# Output of a DFT surrogate (not simulated directly)

formula & method & remark & result \\
\hline
melt-quenched amorphous Sr$_{0.57}$Ga$_{0.37}$Ta$_{0.06}$O$_{1.28}$ & ML-r²SCAN & a learned potential made the glass & formation energy per atom (ΔE$_{f}$) -2.78 eV/atom \\
bilayer SiAs2S6 & ML-r2SCAN+rVV10 & this method failed a lab check & work of separation 0.258 J/m² \\
MgS/In0.4375Ga0.5625As0.75P0.25 on InP(001) & ML-HSE06+SOC & this method failed a lab check & VBO (MgS − In$_{0.4375}$Ga$_{0.5625}$As$_{0.75}$P$_{0.25}$) -2.13 eV \\
cubic Ti$_{2}$C(110) on top of rhombohedral Bi$_{2}$Te$_{2}$S(0001) & ML-r2SCAN+rVV10 with HSE06 band edges & this method failed a lab check & n-type Schottky barrier -0.59 eV \\